A fitted model's guesses for materials that may not exist:

Formula & Space group & Theory & Universal anisotropy index A^U \\
\hline
In$_{2}$ZnSr$_{5}$ & Pbam, no. 55 & ML-r2SCAN meta-GGA & 1.00 \\
Sc$_{4}$P$_{3}$ & I$\bar{4}$3d, no. 220 & ML-r²SCAN+rVV10 & 0.255 \\